Formula, Method, Remark, Young's modulus E [GPa]
"tin-germanium-sulfur glass (21 at.% Sn, 27 at.% Ge and 52 at.% S)", ML-r2SCAN+rVV10, a learned potential made the glass, 27.9
Al/B-doped SiO2 glass (20 cation % Al and 3 cation % B), ML-r2SCAN+rVV10, a learned potential made the glass, 71
Zr38.2O32.8N29.1 glass, ML-r2SCAN+rVV10, a learned potential made the glass, 151
Si22.3Al10.2B5.3O51N11.2 glass, ML-r2SCAN+rVV10, a learned potential made the glass, 97
amorphous Si75Mo25 oxynitride with 51% N, ML-r2SCAN+rVV10, a learned potential made the glass, 143
"non-crystalline nickel-cobalt-boron-phosphorus (54 at.% Ni, 8 at.% Co, 24 at.% B and 14 at.% P)", ML-r2SCAN, a learned potential made the glass; the modulus is about 15% above a fully relaxed glass's, 150
"non-crystalline cobalt-tantalum-silicon-phosphorus (76 at.% Co, 13 at.% Ta, 7 at.% Si and 4 at.% P)", ML-r2SCAN, a learned potential made the glass; the modulus is about 15% above a fully relaxed glass's, 171
"germanium-arsenic-selenium glass (33 at.% Ge, 9 at.% As and 58 at.% Se)", ML-r2SCAN+rVV10, a learned potential made the glass, 20.2